Values estimated by a neural network for known or invented materials (not calculations):

We ran ML-r2SCAN+rVV10 on I4122 CdAs2(100) on Fm-3m TaC(100) and found that its minimum distance across the interface d_min is 2.36 Å. We ran ML-r2SCAN+rVV10 on P63/mmc WS2(0001) on P4mm BaTiO3(210) and found that its minimum distance across the interface d_min is 2.84 Å. We ran ML-r2SCAN+rVV10 on TiC(100) covered by MgAg(110) and found that its minimum distance across the interface d_min is 2.20 Å. We ran ML-r2SCAN+rVV10 on GdScO₃(001) covered by Cu₃Sn(100), lattice match 2 and found that its minimum distance across the interface d_min is 2.02 Å.